# Surrogate-model predictions for real and hypothetical materials (not simulated directly)

With ML-r2SCAN+rVV10, we obtain for amorphous Si66Y30Al4 oxynitride with 50% N (remark: a learned potential made the glass) a density (d) of 3.67 g/cm3.
Calculations on La3RhPd2 (space group Cmmm) with ML-DFT-r2SCAN yield a predicted band gap E_g of 0.00 eV.
With ML-r2SCAN with HSE06's shift, we obtain for amorphous Ti50Se50 (remark: a learned potential made the glass; this method failed a lab check) a predicted optical gap E_opt from Tauc extrapolation of 2.47 eV.
Calculations on a (121) slab of Au4ReNi3 (space group Pmmm) with ML-RPBE yield a ΔE_H (RPBE) of -0.34 eV.
With ML-r2SCAN+rVV10 with HSE06 band edges, we obtain for Nb on Mo's site in MoTe2 (space group P63/mmc) (remark: further charges may be stable) an E(0/-) - E_VBM of 0.15 eV.
Calculations on (La,Pa)O_x-inserted amorphous SiO2/HfO2 (inserted cations: 50% La, 50% Pa) with ML-DFT-r2SCAN (remark: a learned potential made the glass; this method failed a lab check; the HfO2 is largely crystalline) yield a threshold voltage shift of -0.347 V.
With ML-RPBE, we obtain for the (111) surface of Y2IrPtGa4 (space group Amm2) a ΔE_H (RPBE) of -0.33 eV.
Calculations on Hf3Sc8Ti12Sb2Te32 (space group I4mm) with ML-r2SCAN+rVV10 yield a predicted band gap E_g of 0.00 eV.
With ML-QSGW, we obtain for Cu2HgZnTe2Se2 (space group C2) a predicted band gap E_g of 0.21 eV.
Calculations on Ni2ZrIn (space group Fm-3m) with ML-PBEsol+SOC yield a resistivity ρ at 300 K of 51 μΩ cm.
With ML-DFT-HSE06, we obtain for a (10-11) slab of Ba2AsCrO6 (space group R-3) (from the bulk band edges) an ionization energy of 4.76 eV.
Calculations on the Hg0.0625Cd0.9375S/In0.5625Ga0.4375P0.5Sb0.5 heterojunction on GaSb(001) with ML-HSE06+SOC (remark: this method failed a lab check) yield a conduction-band offset (In0.5625Ga0.4375P0.5Sb0.5 minus Hg0.0625Cd0.9375S) of 0.28 eV.
With ML-DD-RSH-CAM, we obtain for Tm substituting for Sc in Sc9Cu2Si3AuSe21 (space group P63) (remark: further charges may be stable; 4f levels left out) an E(+/0) - E_VBM of 0.08 eV.
Calculations on NiAs3 (space group Im-3) with ML-DFT-PBEsol yield a compression modulus of 109 GPa.
With ML-r2SCAN+rVV10, we obtain for Ra2BeSb2 (space group Cmc21) a compression modulus of 29.8 GPa.
With ML-r2SCAN+rVV10 with HSE06 band edges, we obtain for Fm-3m NbC(100) on P42/mnm FeF2(001) (remark: this method failed a lab check) a Schottky barrier height for electrons of 1.89 eV.
Calculations on a (10-10) slab of La6ZnSb2 (space group P-62m) with ML-r2SCAN+rVV10 yield a work function of 2.90 eV.
Calculations on Ti4TaCN4 (space group P63mc) with ML-DFT-r2SCAN yield a compression modulus of 303 GPa.
Calculations on Y2CuSi3 (space group P6/mmm) with ML-DFT-r2SCAN yield a resistivity ρ at 300 K of 27.0 μΩ cm.
With ML-r2SCAN+rVV10, we obtain for monolayer HfS2 on NiSi2(111) a work of separation without relaxation of 0.51 J/m^2.
Calculations on K2Mg3Al2GeTe6Se2 (space group P-1) (at 300 K) with ML-r2SCAN+rVV10 yield a phonon thermal conductivity of the isotopically pure crystal of 0.54 W/m-K.
Calculations on 2L-YBr3 with ML-r2SCAN+rVV10 (remark: this method failed a lab check) yield a work of adhesion (W_ad) of 0.160 J/m^2.
Calculations on CsVCoBr4F2 (space group Imma) with ML-r2SCAN+U yield a shear modulus of 12.0 GPa.
With ML-r2SCAN+rVV10, we obtain for amorphous Ti54Se46 oxide (remark: a learned potential made the glass) a formation energy relative to the pure elements of -2.26 eV/atom.